## La2CP [P1]
ML-DFT-r2SCAN results
ρλ product along the best axis: 66.9 ×10⁻¹⁶ Ω m²

## YAu11Ga [C2/m]
ML-DFT-r2SCAN results
ρλ product along the best axis: 14.2 ×10⁻¹⁶ Ω m²

## trigonal Ca1 Cu1 Pb1 Pt2 [P-3m1]
ML-DFT-r2SCAN results
ρλ product along the best axis: 13.4 ×10⁻¹⁶ Ω m²

## monoclinic Ce4 Rb4 Rh4 S3 Sn9 [P2$_{1}$/m]
ML-r2SCAN+rVV10 results
ρλ product along the best axis: 26.0 ×10⁻¹⁶ Ω m²

## orthorhombic Al2 Ir1 Ti8 [Immm]
ML-DFT-r2SCAN results
ρλ product along the best axis: 21.1 ×10⁻¹⁶ Ω m²

## Sr6Ga2Al [Immm]
ML-DFT-r2SCAN results
ρλ product along the best axis: 36.8 ×10⁻¹⁶ Ω m²

## rhombohedral Ag1 Au2 Y1 [R3m]
ML-DFT-r2SCAN results
ρλ product along the best axis: 12.1 ×10⁻¹⁶ Ω m²

## trigonal Al3 Hg2 Ir6 Li1 Ti9 [P-3m1]
ML-DFT-r2SCAN results
ρλ product along the best axis: 28.8 ×10⁻¹⁶ Ω m²

## Sr2GaSn3 [Cm]
ML-DFT-r2SCAN results
ρλ product along the best axis: 21.5 ×10⁻¹⁶ Ω m²

## La4Ni3Ge3Pt18Rh [Cm]
ML-DFT-r2SCAN results
ρλ product along the best axis: 19.3 ×10⁻¹⁶ Ω m²

## Y2NiZnN [P4/mmm]
ML-DFT-r2SCAN results
ρλ product along the best axis: 11.8 ×10⁻¹⁶ Ω m²

## rhombohedral Al1 Ga4 Mg2 Ti1 [R-3m]
ML-DFT-r2SCAN results
ρλ product along the best axis: 11.9 ×10⁻¹⁶ Ω m²

## tetragonal Fe1 Sn4 [I4$_{1}$/acd]
ML-DFT-r2SCAN results
ρλ product along the best axis: 16.6 ×10⁻¹⁶ Ω m²

## tetragonal F1 O5 Ta4 Tl1 [P4/mmm]
ML-DFT-r2SCAN results
ρλ product along the best axis: 22.8 ×10⁻¹⁶ Ω m²

## monoclinic Hf1 Mn2 S6 Sc1 [C2/m]
ML-DFT-r2SCAN results
ρλ product along the best axis: 36.1 ×10⁻¹⁶ Ω m²

## Hf2Pd3Al [R3]
ML-DFT-r2SCAN results
ρλ product along the best axis: 23.2 ×10⁻¹⁶ Ω m²

## tetragonal Au4 Ba2 Ga1 Sn3 [P-4m2]
ML-DFT-r2SCAN results
ρλ product along the best axis: 13.7 ×10⁻¹⁶ Ω m²

## Ag4Co [I4/m]
ML-DFT-r2SCAN results
ρλ product along the best axis: 12.3 ×10⁻¹⁶ Ω m²

## tetragonal Ru1 V1 Zn2 [P4/mmm]
ML-DFT-r2SCAN results
ρλ product along the best axis: 12.5 ×10⁻¹⁶ Ω m²

## rhombohedral Cu1 Ga4 Pt3 [R3]
ML-DFT-r2SCAN results
ρλ product along the best axis: 19.3 ×10⁻¹⁶ Ω m²

## tetragonal Al4 Co3 O1 [P4/mmm]
ML-DFT-r2SCAN results
ρλ product along the best axis: 13.6 ×10⁻¹⁶ Ω m²

## KTa4O5Sn [P4/mmm]
ML-DFT-r2SCAN results
ρλ product along the best axis: 19.7 ×10⁻¹⁶ Ω m²

## Hf2Sc12Pt12WAu4 [C2/m]
ML-DFT-r2SCAN results
ρλ product along the best axis: 16.6 ×10⁻¹⁶ Ω m²

## Ca3Sm3Pd4 [Amm2]
ML-DFT-r2SCAN results
ρλ product along the best axis: 22.7 ×10⁻¹⁶ Ω m²

## Zr5NiAg4 [P4/mmm]
ML-DFT-r2SCAN results
ρλ product along the best axis: 9.8 ×10⁻¹⁶ Ω m²

## orthorhombic Ag6 Ba1 Pb5 [Cmmm]
ML-DFT-r2SCAN results
ρλ product along the best axis: 15.8 ×10⁻¹⁶ Ω m²

## monoclinic Ba1 Fe4 In2 Sc1 Sn2 [P2/m]
ML-DFT-r2SCAN results
ρλ product along the best axis: 18.1 ×10⁻¹⁶ Ω m²

## monoclinic Ge6 Ir3 La3 Ni2 Sr1 [C2/m]
ML-DFT-r2SCAN results
ρλ product along the best axis: 14.7 ×10⁻¹⁶ Ω m²

## triclinic Br1 In12 Rh12 Y1 [P1]
ML-DFT-r2SCAN results
ρλ product along the best axis: 17.7 ×10⁻¹⁶ Ω m²

## rhombohedral La3 Pd2 V3 [R32]
ML-DFT-r2SCAN results
ρλ product along the best axis: 26.8 ×10⁻¹⁶ Ω m²

## orthorhombic Ca6 In1 Rh2 [Immm]
ML-DFT-r2SCAN results
ρλ product along the best axis: 30.2 ×10⁻¹⁶ Ω m²

## tetragonal Y4 Zn1 [I4/m]
ML-DFT-r2SCAN results
ρλ product along the best axis: 19.9 ×10⁻¹⁶ Ω m²